Estimated by a model fitted to DFT

1. I4/mmm Ba2ZnN2(001) with a Fm-3m Co(111) overlayer: surrogate r2SCAN+rVV10 (remark: this method failed a lab check: work of separation) work of separation 1.01 J/m²
2. P6_3/mmc CrSb(10-10) with a P6/mmm TiB2(10-11) overlayer: surrogate r2SCAN+rVV10 work of separation 2.53 J/m²
3. Pm-3n Mo3Ge(110) with a R-3 Mo3Te4(10-11) overlayer: surrogate r2SCAN+rVV10 work of separation 2.59 J/m²
4. R3m MoS2(0001) with a P-6m2 MoP(0001) overlayer: surrogate r2SCAN+rVV10 (remark: this method failed a lab check: work of separation) work of separation 2.44 J/m²
5. Pnma SrZnO2(101) with a P4_2/mnm SnO2(110) overlayer: surrogate r2SCAN+rVV10 work of separation 1.13 J/m²
6. P4/nmm BaHCl(001) on F-43m InP(100): surrogate r2SCAN+rVV10 work of separation 0.52 J/m²
7. Pm-3m TaIr3(100) on P4/nmm PbClF(001): surrogate r2SCAN+rVV10 (remark: this method failed a lab check: work of separation) work of separation 0.81 J/m²
8. P4/mcc TaTe4(100) on Fm-3m Rh(111): surrogate r2SCAN+rVV10 work of separation 1.64 J/m²
9. P-6m2 MoP(10-10) with a Pm-3m LaSn3(110) overlayer: surrogate r2SCAN+rVV10 work of separation 1.94 J/m²
10. Fe(110)/C54-structured TiSi2(111): surrogate r2SCAN+rVV10 (remark: this method has passed no lab check, and failed one on pairs that react) work of separation 4.06 J/m²
11. P-62m Pd2Si(11-21) with a C2/m NbTe2(10-1) overlayer: surrogate r2SCAN+rVV10 work of separation 0.82 J/m²
12. P6_3/mmc PdTe(10-10) with a Fm-3m Cu(100) overlayer: surrogate r2SCAN+rVV10 work of separation 1.84 J/m²
13. Fm-3m Mg2Ge(110) on Fd-3m La2Zr2O7(110): surrogate r2SCAN+rVV10 work of separation 0.8 J/m²
14. Fd-3m C(110) on Fm-3m GeTe(111): surrogate r2SCAN+rVV10 work of separation 1.84 J/m²
15. Fm-3m SrS(100) with a P6_3/mmc SrAgP(10-10) overlayer: surrogate r2SCAN+rVV10 work of separation 0.69 J/m²
16. I4/mmm MoSi2(001) with a R-3c LaCuO3(10-14) overlayer: surrogate r2SCAN+rVV10 work of separation 3.39 J/m²
17. F-43m ZnTe(110) with an I4/m Hf5Te4(100) overlayer: surrogate r2SCAN+rVV10 (remark: this method failed a lab check: work of separation) work of separation 0.3 J/m²
18. Fm-3m PbF2(110) with a Fm-3m Rh(110) overlayer: surrogate r2SCAN+rVV10 (remark: this method failed a lab check: work of separation) work of separation 0.87 J/m²
19. P6_3mc KSnAs(10-10) with a Pm-3m ScPt3(100) overlayer: surrogate r2SCAN+rVV10 (remark: this method failed a lab check: work of separation) work of separation 1.87 J/m²
20. Sr(111) on KMgF3(110) (cubic perovskite structure): surrogate r2SCAN+rVV10 (remark: this method failed a lab check: a work of adhesion's change between two substrates) work of separation 0.54 J/m²
21. Fddd TiSi2(111) on I4/m Ti5Te4(110): surrogate r2SCAN+rVV10 work of separation 0.92 J/m²
22. P-3m1 AgScSe2(10-10) with a Fm-3m Co2FeSi(111) overlayer: surrogate r2SCAN+rVV10 (remark: this method failed a lab check: work of separation) work of separation 2.35 J/m²
23. P6_3/mmc Mg(10-11) with a P6_3mc Ru7B3(10-10) overlayer: surrogate r2SCAN+rVV10 work of separation 3.43 J/m²
24. Fd-3m MgSc2S4(110) with a P4/mmm FeNi(100) overlayer: surrogate r2SCAN+rVV10 (remark: this method failed a lab check: work of separation) work of separation 1.49 J/m²